| Crystal | Symmetry | System | Method | Remark | Result |
|---|---|---|---|---|---|
| trigonal Ca1 Cs1 O8 Re1 W1 | P3m1 | Ca vacancy (V_Ca), in the growth that favours it most | ML-r2SCAN with HSE06 band edges | further charges may be stable | formation energy for EF in the middle of the band gap 2.80 eV |
| NaB3S5 | P1 | Mg on B's site, in the growth that favours it most | ML-r2SCAN with HSE06 band edges | further charges may be stable | formation energy for EF in the middle of the band gap 1.29 eV |
| Cd2GeAs4 | Pnma | interstitial Ba | an ML model of the study of a defect (r2SCAN, against HSE06's band edges) | further charges may be stable | defect formation energy at mid-gap under the most favorable growth conditions 3.51 eV |
| tetragonal Cd1 Ga2 Se4 | I422 | N dopant on a Se site (N_Se) | an ML model of the study of a defect (r2SCAN+rVV10, against HSE06's band edges) | further charges may be stable | defect formation energy at mid-gap under the most favorable growth conditions 2.64 eV |
| trigonal Ba3 O9 Ta2 Zn1 | P-3m1 | H interstitial (H_i), in the growth that favours it most | ML-r2SCAN with HSE06 band edges | further charges may be stable | formation energy for EF in the middle of the band gap 0.78 eV |
| tetragonal Li1 Nd5 Se8 | I-4 | C dopant on a Se site (C_Se) | an ML model of the study of a defect (r2SCAN+rVV10, against HSE06's band edges) | further charges may be stable | defect formation energy at mid-gap under the most favorable growth conditions 3.68 eV |
| orthorhombic Ag1 Rb1 Se4 | P2_12_12_1 | As dopant on a Se site (As_Se), in the growth that favours it most | ML-r2SCAN+rVV10 with HSE06 band edges | further charges may be stable | formation energy for EF in the middle of the band gap 0.91 eV |
| monoclinic Bi10 Mo3 O24 | C2 | Sn dopant on a Bi site (Sn_Bi), in the growth that favours it most | ML-r2SCAN with HSE06 band edges | further charges may be stable | formation energy for EF in the middle of the band gap 1.24 eV |
| BaCu2GeS4 | P3121 | interstitial H, in the growth that favours it most | ML-r2SCAN with HSE06 band edges | further charges may be stable | formation energy for EF in the middle of the band gap 1.76 eV |
| rhombohedral Lu1 Te2 Tl1 | R-3m | At dopant on a Te site (At_Te), in the growth that favours it most | ML-r2SCAN+rVV10 with HSE06 band edges | further charges may be stable | formation energy for EF in the middle of the band gap 1.25 eV |
| Sr6CaZr(BO3)6 | R-3 | Al on Zr's site, in the growth that favours it most | ML-r2SCAN with HSE06 band edges | further charges may be stable | formation energy for EF in the middle of the band gap -0.96 eV |
| rhombohedral As4 Cd1 In4 S1 | R3m | vanadium dopant on a Cd site, in the growth that favours it most | ML-r2SCAN+rVV10 with HSE06 band edges | further charges may be stable | formation energy for EF in the middle of the band gap 1.18 eV |
| monoclinic S4 Si1 Sn2 | P2_1/c | Si self-interstitial (Si_i), in the growth that favours it most | ML-r2SCAN+rVV10 with HSE06 band edges | further charges may be stable | formation energy for EF in the middle of the band gap 2.28 eV |
| trigonal Hg1 S1 | P3_221 | Bi dopant on a S site (Bi_S) | an ML model of the study of a defect (r2SCAN+rVV10, against HSE06's band edges) | further charges may be stable | defect formation energy at mid-gap under the most favorable growth conditions 1.46 eV |
| monoclinic Ga1 O5 Sr1 Ta1 | C2/c | Mn dopant on a Ta site (Mn_Ta), in the growth that favours it most | ML-r2SCAN with HSE06 band edges | further charges may be stable | formation energy for EF in the middle of the band gap 0.63 eV |
| PbSe2 | Pa-3 | As on Se's site, in the growth that favours it most | ML-r2SCAN+rVV10 with HSE06 band edges | further charges may be stable | formation energy for EF in the middle of the band gap -0.14 eV |
| Zr3GeO8 | Immm | interstitial H, in the growth that favours it most | ML-r2SCAN with HSE06 band edges | further charges may be stable | formation energy for EF in the middle of the band gap 0.32 eV |
| orthorhombic Cs1 Cu1 Se4 Y2 | Cmcm | Fe dopant on a Cu site (Fe_Cu), in the growth that favours it most | ML-r2SCAN+rVV10 with HSE06 band edges | further charges may be stable | formation energy for EF in the middle of the band gap 0.40 eV |
| trigonal LaF3 | - | La self-interstitial (La_i), in the growth that favours it most | ML-r2SCAN with HSE06 band edges | further charges may be stable | formation energy for EF in the middle of the band gap -1.10 eV |
| LiCuIn2S4 | I-42m | interstitial H, in the growth that favours it most | ML-r2SCAN with HSE06 band edges | further charges may be stable | formation energy for EF in the middle of the band gap 1.25 eV |
| rhombohedral ordered MgSe0.75S0.25 | R3m | Sb dopant on a Se site (Sb_Se) | an ML model of the study of a defect (r2SCAN+rVV10, against HSE06's band edges) | further charges may be stable | defect formation energy at mid-gap under the most favorable growth conditions 1.63 eV |
| monoclinic Hf1 Mo2 O8 | C2/m | Hf vacancy (V_Hf), in the growth that favours it most | ML-r2SCAN with HSE06 band edges | further charges may be stable | formation energy for EF in the middle of the band gap 6.16 eV |
| orthorhombic Mg1 O5 Sn2 | Cmcm | Zr dopant on a Sn site (Zr_Sn), in the growth that favours it most | ML-r2SCAN with HSE06 band edges | further charges may be stable | formation energy for EF in the middle of the band gap 0.07 eV |
| CdMgS2 | Pmc21 | interstitial S, in the growth that favours it most | ML-r2SCAN with HSE06 band edges | further charges may be stable | formation energy for EF in the middle of the band gap 1.31 eV |